Output of a DFT surrogate for possibly hypothetical materials (not calculations)

With ML-DD-RSH-CAM, we obtain for the point defect Biᵢ in AlVBiAsO₈ (P1̄) (remark: further charges may be stable) a (-1/0) level relative to the valence band maximum of 4.05 eV.